According to ML-DFT-r2SCAN, amorphous Ni33Si25Ta30Mg12 (remark: a learned potential made the glass) has a density of 9.63 g/cm³.
According to ML-DFT-r2SCAN, the (103) surface plane of tetragonal MnEuSb₂ [I4/mmm] has a work function of 3.76 eV.
At the ML-r2SCAN+rVV10 level, rhombohedral AlRb₂Cs₂Fr₂Ge₂Cl₁₃ [R3m] shows a shear modulus of 7.7 GPa.
According to ML-r2SCAN+U, monoclinic ScCoCsF₆ [C2/m] (remark: without LO-TO splitting) has a top optical phonon of 553 cm-1.
At the ML-DFT-r2SCAN level, hexagonal AgNb₂O₅ [P6₃/mmc] shows an estimated band gap of 0.00 eV.
According to ML-DFT-r2SCAN, monoclinic TaMg₂LaO₆ [P2₁] (temp. 300 K) has an isotopically pure lattice thermal conductivity of 3.01 W/(m K).
According to ML-DFT-r2SCAN, monoclinic In₃Mn₃Pb₃Na₂KSe₁₂ [P2/m] (remark: without LO-TO splitting) has a top optical phonon of 218 cm-1.
According to ML-DFT-r2SCAN, hexagonal Zn₆LaBa₂ [P6/mmm] has a plasma frequency of 3.75 eV.
At the ML-DFT-r2SCAN level, tetragonal Zn₂Rh₄La₂B [I4/mmm] shows an estimated band gap of 0.00 eV.
According to ML-DFT-r2SCAN, hexagonal Ga₃Ti₅Mg [P6₃/mcm] has an energy of formation of -0.37 eV/atom.
At the ML-r2SCAN+U level, CoMoO3(TeO3)·H2O [P-1] shows a shear modulus of 30.6 GPa.
At the ML-r2SCAN with HSE06 band edges level, Hf2Ga on GaN(000-1) (remark: this method failed a lab check) shows an electron barrier of 0.84 eV.
According to ML-r2SCAN+D3, a-Si₁₂Te₁₅Se₇₃ (remark: a learned potential made the glass) has an estimated gap without tail states of 1.48 eV.
According to ML-DFT-r2SCAN, Ir2Si on InAlAs2(110) has an interface energy of 0.89 J/m².
According to ML-DFT-r2SCAN, amorphous Si72P21Al7 oxide (remark: a learned potential made the glass) has a static dielectric constant of 4.03.
According to ML-DD-RSH-CAM with spin-orbit coupling, orthorhombic ZnMg₂SeS₂ [Cmc2₁] has an estimated band gap of 4.72 eV.
At the ML-r2SCAN+rVV10 with HSE06 band edges level, the Ga₂O₃(011̄2) (corundum structure)–Rh(001) interface shows an electron barrier of 1.62 eV.
According to ML-DFT-HSE06, trigonal Ni₇CaO₁₄ [P3̄] has an electronic permittivity of 6.97.
At the ML-r2SCAN+rVV10 with HSE06 band edges level, the LaAlO₃(112̄0) (rhombohedral perovskite structure)–Sb(0001) interface shows an electron barrier of 2.03 eV.
At the ML-DFT-r2SCAN level, a-Si₀.₅₂Mg₀.₃₁Sc₀.₁₇O₀.₉₅₉N₀.₄₃₁ (remark: a learned potential made the glass) shows an estimated gap with tail states of 3.22 eV.
According to ML-DFT-r2SCAN, tetragonal Pd₄AlHfYLa [P4mm] has a plasma frequency of 4.34 eV.
According to ML-DFT-PBEsol, trigonal Mo₆Ta₈YC₂N₂ [P3m1] has a phonon-limited resistivity at 300 K of 25.5 μΩ cm.
At the ML-DFT-HSE06 level, trigonal AlGaZnP₂S [P3m1] shows an estimated band gap of 2.57 eV.
At the ML-r2SCAN with HSE06 band edges level, As on O's site in NaBaP3O9 [P212121] (remark: further charges may be stable) shows a transition level above valence band (0/-1) of 3.50 eV.